1. a-H27B28N19C26 (2.696 g/cm3): ML-r²SCAN+rVV10 (remark: a learned potential made the glass) Young's modulus 415 GPa
2. Al4AuSc5 in P4/mmm, #123: ML-DFT (r2SCAN) predicted band gap 0.00 eV
3. SrY7 in Fm-3m: ML-DFT (r2SCAN) phonon-limited resistivity at 300 K 95 μΩ cm
4. Mg2In2Se5 in Pm, Mg vacancy, in the growth that favours it most: ML-r²SCAN+rVV10 with HSE06 band edges (remark: further charges may be stable) formation energy with Fermi level in mid gap 1.26 eV
5. yttrium(0001) contact to 1L bismuth oxychloride: ML-r²SCAN+rVV10 with HSE06 band edges (remark: this method failed a lab check) electron barrier 0.33 eV
6. HfOS in P213, #198, bromine substitutional on sulfur: ML-r²SCAN with HSE06 band edges (remark: further charges may be stable) transition level above valence band (+1/0) 3.90 eV
7. SrSb2O6 in P-31m: ML-HSE06, on the structure from r²SCAN electronic permittivity in HSE06 3.13
8. Eu4OCl6 in P63mc, #186: ML-hybrid DFT (HSE06) electronic permittivity 3.36
9. amorphous Al60Y21Si19 oxynitride with 44% N: ML-r²SCAN+rVV10 (remark: a learned potential made the glass) density 3.60 g/cm³
10. PtLuSi in Pnma, #62: ML-DFT (r2SCAN) bulk modulus 152 GPa
11. C solute in Pd at 750 K: ML-DFT (r2SCAN) free energy of segregation to grain boundaries -0.22 eV
12. ordered CuGaSe1.5S0.5 in C2, #5, gadolinium substitutional on gallium, in the growth limit that most favours this defect: ML-r²SCAN with HSE06 band edges (remark: further charges may be stable) formation energy with Fermi level in mid gap 1.38 eV
13. La2TeO6 in P42/mnm: ML-DFT (r2SCAN) mean lattice thermal conductivity with one isotope of each element at 300 K by the Boltzmann equation in r2SCAN 5.1 W/(m K)
14. junction between Cd0.125Zn0.875O and In0.1875Ga0.8125N, (0001) orientation, at the in-plane lattice constant of GaN: ML-HSE06 + spin-orbit coupling (remark: this method failed a lab check) electron barrier from the first layer into the second 0.14 eV
15. Fm-3m lead(111) on R-3m strontium orthovanadate (0001): ML-r²SCAN+rVV10 with HSE06 band edges (remark: this method failed a lab check) electron barrier 1.73 eV
16. Mg2PtRh8 in R-3m, #166: ML-DFT (r2SCAN) plasma frequency 4.51 eV
17. Ho10Tm2SnAu4 in Pmma: ML-DFT (r2SCAN) plasma frequency 1.64 eV
18. Mo2Ga2Ti3Ta7 in P-3m1, #164: ML-DFT (r2SCAN) energy of formation -0.14 eV/atom
19. Pt2In2LaBa2 in Cmcm, #63: ML-r²SCAN+rVV10 bulk modulus 39.0 GPa
20. junction between BiYTe3 and LaAl0.5Y0.5O3, (001) orientation, at the in-plane lattice constant of PrScO3: an ML model of a dielectric-dependent hybrid + spin-orbit coupling (remark: this method failed a lab check) hole barrier from the first layer into the second 0.67 eV
21. Pt3Mn in Cmmm, #65: ML-DFT (r2SCAN) plasma frequency 5.76 eV
22. Bi8Se3 in R-3m, (0001) surface: ML-RPBE adsorption energy of O by RPBE 1.45 eV
23. BeB2C2 in Cc, #9: ML-DFT (r2SCAN) mean lattice thermal conductivity with one isotope of each element at 300 K by the Boltzmann equation in r2SCAN 113 W/(m K)
24. Ca2SiS4 in Pnma, #62, promethium substitutional on calcium: ML-r²SCAN with HSE06 band edges (remark: further charges may be stable; 4f levels left out) transition level above valence band (+1/0) 3.42 eV